Surrogate-model predictions:

ML-r²SCAN+rVV10 predicts that Mn3Se4Tl2 in Ibam, no. 72 (for T = 300 K) has a lattice thermal conductivity κl in the c direction of 0.46 W/(m·K).

ML-r²SCAN shifted to the HSE06 gap gives BaO20P7Y in C2/c, no. 15 a constringence of 79.

ML-DFT-r2SCAN predicts that the (310) surface plane of F3N5S6 in Cmc21, no. 36 has a direction-averaged surface stress (tensile positive) of 0.04 N/m.

ML-r²SCAN+U gives Ba2Ca6MnTi7O24 in P-1 a magnetic moment of 0.001 μB/atom.

ML-r²SCAN+rVV10 shifted to the HSE06 gap predicts that Ge4H8N12O6 in P-4m2 has a birefringence Δn at long wavelengths of 0.060.

ML-DFT-r2SCAN predicts that ScSeZr2 in Cmcm, no. 63 has an unscreened Drude plasma energy of 2.68 eV.

ML-DFT-r2SCAN predicts that B3NiPd3 in R-3, no. 148 has a density of states at the Fermi energy including spin-orbit interaction of 0.319 per eV per atom.

ML-vdW-DF-cx predicts that RhBi3Se6 in P-1 has a magnetic moment of 0.000 μB/atom.

ML-DFT-r2SCAN predicts that Ga8La2Li in P4/mmm, no. 123 has a universal anisotropy index A^U of 0.181.

ML-r²SCAN+rVV10 gives AlAs3GaIn in P21/c, no. 14 a vibrational free energy at 1000 K of -385 meV per atom.

ML-DFT-r2SCAN gives Nd2GaIn6 in P6/mmm (remark: 4f levels left out) a predicted electronic band gap Eg with SOC included of 0.00 eV.

ML-DFT-r2SCAN gives DyNi2P2 in I4/mmm, no. 139 a width of the hyperbolic frequency range of 0.000 eV.

ML-DFT-r2SCAN gives Al2Mo10V9Y3 in Pm, no. 6 an absorptive part of the interband relative permittivity at 1.5 eV of 37.2.

ML-r²SCAN with HSE06 band edges predicts that F on Se's site in BaCu2Se2 in Pnma (in the growth that favours it most) (remark: further charges may be stable) has a defect formation energy at the valence band maximum (q = +1) of 1.38 eV.

ML-DFT-r2SCAN gives BiSbH2C5F4 in P-31c, no. 163 a r2SCAN-calculated gap in the absence of spin-orbit effects of 2.02 eV.

ML-DFT-r2SCAN predicts that W4RhSi in C2/c has a mean interband ε″ (800–2500 nm) of 48.2.

ML-DFT-r2SCAN predicts that BeGe2S6Sn in C2/c, no. 15 has a vibrational free energy at 600 K of -122 meV per atom.

ML-DFT-r2SCAN gives Ag7Ga5La in Imm2, no. 44 an unscreened Drude plasma energy of 4.34 eV.

ML-DFT-r2SCAN predicts that As3SSc8Se4 in R-3m, no. 166 has a R at the reflectance dip of 18.9 %.

ML-DFT-r2SCAN gives a neutral Zr vacancy in ScZrPt4 in P4/mmm a ΔM_tot per vacancy of 0.001 μB.

ML-DFT-r2SCAN predicts that Y2ZrPd2Ru4 in P4/nmm has a mean interband ε″ (800–2500 nm) of 43.4.

ML-DFT-r2SCAN predicts that Ga3Ge2Ta10Th5 in I4/mcm, no. 140 has a cohesive energy of the solid of 6.56 eV/atom.

ML-HSE06 + SOC gives Al0.6875Ga0.3125N/In0.125Al0.5Ga0.375N on In0.25Ga0.75N(0001) a predicted band gap of Al0.6875Ga0.3125N of 3.60 eV.

ML-DFT-r2SCAN predicts that V_{B} (q = 0) in B4Ca in P4/mbm, no. 127 (B-rich) has an unrelaxed defect formation energy of 3.65 eV.

ML-DFT-r2SCAN predicts that BaCuInS3 in Cm, no. 8 has a specific heat at constant volume at 298 K of 0.339 J/g·K.

ML-HSE06+D3 predicts that In2K4Se5 in P31m, no. 157 has a mean sound speed of 1.74 km/s.

ML-DFT-r2SCAN gives Hf2AuAs in Cmcm a D_calc of 13.5 g cm⁻³.

ML-DFT-r2SCAN gives NiPt2Si in Cmcm, no. 63 a R(550 nm) of 54.3 %.

ML-DFT-r2SCAN predicts that Nb5Zn4 in P63/mcm has a small-sphere absorption in water over the 700–1350 nm range of 4.13 μm²/μm³.

ML-DFT-r2SCAN gives CoCu2Pd in Cmmm, no. 65 an absorptive part of the interband relative permittivity at 5 eV of 5.43.

ML-DFT-HSE06 gives Cu2NiO5W in C2/m, no. 12 an electronic polarizability volume of 15.2 Å³ per formula unit.

ML-DFT-r2SCAN gives Ti2FeSc4RhB2 in P2/m a DOS(EF) of 0.593 per eV per atom.